Surrogate-model predictions

[ML-estimated HSE06] monoclinic hafnium oxide, Li_Hf-O_i associate (remark: shallow levels aren't counted): (+/0) defect level above the top of the valence band = 1.1 eV
[estimated HSE06] zinc blende aluminum arsenide in F-43m, La_Al-V_As associate: binding energy Eb (> 0 is attractive) for La_Al (q = 0) + V_As (q = 0) -> (La_Al-V_As) (q = 0) = 1.35 eV
[ML-estimated HSE06] anatase TiO2 in I41/amd, Cl on O's site next to interstitial Co (remark: shallow levels aren't counted): (3+/2+) defect level above the top of the valence band = 2.61 eV
[estimated HSE06] bixbyite indium oxide, As_In-Se_O associate: binding energy Eb (> 0 is attractive) for As_In (q = +2) + Se_O (q = +6) -> (As_In-Se_O) (q = +8) = -2.13 eV
[estimated HSE06] monoclinic gallium oxide, S_O-Cr_i associate: binding energy Eb (> 0 is attractive) for S_O (q = 0) + Cr_i (q = +1) -> (S_O-Cr_i) (q = +1) = 0.02 eV
[ML-HSE06] zircon-type hafnium silicate, Ga_O-W_Si associate: binding energy Eb (> 0 is attractive) for Ga_O (q = +5) + W_Si (q = +2) -> (Ga_O-W_Si) (q = +7) = -2.15 eV
[surrogate HSE06] C in Fd-3m, La migration by the interstitial mechanism, diamond-cubic, charge +1: migration barrier = 3.43 eV
[ML-HSE06] wurtzite gallium nitride, Re_Ga-Ga_i associate: binding energy Eb (> 0 is attractive) for Re_Ga (q = +2) + Ga_i (q = +3) -> (Re_Ga-Ga_i) (q = +5) = -2.04 eV
[ML-predicted HSE06] cubic scandium oxide, Cl_O-V_O associate: binding energy Eb (> 0 is attractive) for Fermi level in the middle of the gap = 0.1 eV
[ML-estimated HSE06] β-Si3N4 in P63/m, C on N's site next to Ga on Si's site (remark: shallow levels aren't counted): (-/2-) defect level above the top of the valence band = 3.06 eV
[ML-predicted HSE06] diamond cubic Si in Fd-3m, Te on Si's site next to interstitial Mn (remark: shallow levels aren't counted): (+/0) defect level above the top of the valence band = 1.13 eV
[estimated HSE06] zinc blende ZnSe, As_i diffusion, q=+1: migration barrier = 0.69 eV
[ML-HSE06] 3C-SiC in F-43m, Ge on Si's site next to Hf on C's site (remark: shallow levels aren't counted): (+/0) defect level above the top of the valence band = 1.34 eV
[ML-estimated HSE06] alpha-Al2O3 in R-3c, Hf on Al's site next to Ta on Al's site (remark: shallow levels aren't counted): (-/2-) defect level above the top of the valence band = 7.37 eV
[ML-HSE06] h-BN in P63/mmc, Ge on B's site next to Hf on B's site (remark: shallow levels aren't counted): (+/0) defect level above the top of the valence band = 2.3 eV
[ML-predicted HSE06] rutile tin dioxide in P4_2/mnm, Sb_Sn-Mn_i associate: binding energy Eb (> 0 is attractive) for Fermi level in the middle of the gap = -0.77 eV
[surrogate HSE06] 2H-tungsten disulfide, Be_W-C_W associate: binding energy Eb (> 0 is attractive) for Be_W (q = -1) + C_W (q = 0) -> (Be_W-C_W) (q = -1) = 0.62 eV
[surrogate HSE06] quartz (silica) in P3_221, C_O-Lu_Si associate: binding energy Eb (> 0 is attractive) for Fermi level in the middle of the gap = 0.63 eV
[ML-HSE06] monoclinic zirconia in P2_1/c, Si_Zr-W_Zr associate: binding energy Eb (> 0 is attractive) for Fermi level in the middle of the gap = 0.68 eV
[ML-estimated HSE06] sinoite (disilicon dinitride oxide), F_N-Y_Si associate: binding energy Eb (> 0 is attractive) for Fermi level in the middle of the gap = 2.19 eV
[ML-predicted r²SCAN] fcc silver, vacancy-mediated Cr diffusion on the Ag sublattice: migration barrier = 0.57 eV
[surrogate HSE06] cubic magnesium oxide (MgO) in Fm-3m, F_O-V_Mg associate: binding energy Eb (> 0 is attractive) for F_O (q = +1) + V_Mg (q = 0) -> (F_O-V_Mg) (q = +1) = 0.62 eV
[ML-estimated HSE06] antiferrodistortive strontium titanate, Nb_Sr-P_Ti associate: binding energy Eb (> 0 is attractive) for Fermi level at the conduction band minimum = 0.17 eV
[ML-HSE06] C-type yttrium oxide, F_O-N_i associate: binding energy Eb (> 0 is attractive) for F_O (q = +1) + N_i (q = +3) -> (F_O-N_i) (q = +4) = -0.63 eV